Ba12Sr4Ag3GePd4 (R-3m) by ML-DFT (r2SCAN) => lowest plasma frequency 1.43 eV